Surrogate-model predictions

| crystal | theory | remark | work of separation [J/m²] |
|---|---|---|---|
| Y4C5 (010) covered by Pd2Si (10-10) | ML-r2SCAN+rVV10 | - | 3.24 |
| B-terminated Ta2B (001) (CuAl2 structure) covered by Be (0001) | ML-r2SCAN+rVV10 | this method has passed no lab check, and failed one on pairs that react | 3.86 |
| P63/mmc AlTi4N3(0001) on F-43m AlSb(100) | ML-r2SCAN+rVV10 | this method failed a lab check: work of separation | 2.89 |
| Pmmn Cu3Al(100) on Pm-3m MgPd(111) | ML-r2SCAN+rVV10 | - | 2.79 |
| HfPdSn (100) covered by NbP (101) | ML-r2SCAN+rVV10 | this method failed a lab check: work of separation | 2.86 |
| P63/mmc InGaO3(10-12) on F-43m InSb(100) | ML-r2SCAN+rVV10 | - | 1.01 |
| Sc2Se3 (001) covered by Pt (110) | ML-r2SCAN+rVV10 | this method failed a lab check: work of separation | 1.9 |
| Tb (0001) covered by Ti3Al (0001) | ML-r2SCAN+rVV10 | - | 2.91 |
| AgI (110) covered by PdCoO2 (01-12) | ML-r2SCAN+rVV10 | this method failed a lab check: work of separation | 0.56 |
| PdGe (011) covered by Ti5Te4 (110) | ML-r2SCAN+rVV10 | - | 0.97 |
| Pd4S (100) covered by Ta2Si (112) | ML-r2SCAN+rVV10 | - | 4.69 |
| MoC (11-20) covered by WSi2 (110) | ML-r2SCAN+rVV10 | - | 3.8 |
| NiAs (10-11) covered by Nb2AlC (0001) | ML-r2SCAN+rVV10 | - | 4.35 |
| Na2O (111) covered by Ti5Si4 (100) | ML-r2SCAN+rVV10 | this method failed a lab check: work of separation | 1.57 |
| Cr2AlC (0001) covered by Pt2Si (100) | ML-r2SCAN+rVV10 | - | 4.29 |
| Zn2SnO4 (101) [spinel (111)] covered by Ti3AlC2 (0001) | ML-r2SCAN+rVV10 | this method failed a lab check: work of separation | 3.23 |
| BaMg2Bi2 (10-11) covered by ZnAs (010) | ML-r2SCAN+rVV10 | - | 0.82 |
| KInTe2 (110) covered by CdBr2 (0001) | ML-r2SCAN+rVV10 | - | 0.19 |
| Fm-3m Au(111) on Pnnm Pd2B(010) | ML-r2SCAN+rVV10 | - | 2.41 |
| SrSb2O6 (11-20) covered by YbHg (111) | ML-r2SCAN+rVV10 | this method failed a lab check: work of separation | 2.73 |
| Bi2Ir2O7 (111) covered by Y2C (0001) | ML-r2SCAN+rVV10 | - | 5.17 |
| TiO (201) covered by TiAlN2 (001) [rock salt (100)] | ML-r2SCAN+rVV10 | - | 2.67 |
| Li3As (0001) covered by CaMoO4 (001) | ML-r2SCAN+rVV10 | - | 0.63 |
| Ta2C (0001) (anti-CdI2 structure) covered by Ir (001) | ML-r2SCAN+rVV10 | this method has passed no lab check, and failed one on pairs that react | 7.35 |
| Fm-3m LuS(100) on Im-3m Nb(100) | ML-r2SCAN+rVV10 | - | 2.19 |
| Sc2Se3 (001) covered by YScO3 (100) | ML-r2SCAN+rVV10 | - | 1.38 |
| MoB2 (01-12) covered by WTe2 (001) | ML-r2SCAN+rVV10 | - | 1.18 |
| Ba2CaWO6 (112) covered by Cu2O (110) | ML-r2SCAN+rVV10 | - | 1.22 |
| Pd16S7 (110) covered by TiB (001) | ML-r2SCAN+rVV10 | - | 4.01 |
| SrN2O6 (110) covered by CuInS2 (110) | ML-r2SCAN+rVV10 | - | 0.34 |
| LaGaO3 (001) covered by Rh (100) | ML-r2SCAN+rVV10 | this method failed a lab check: work of separation | 1.88 |
| InSb (110) covered by InI (010) | ML-r2SCAN+rVV10 | - | 0.29 |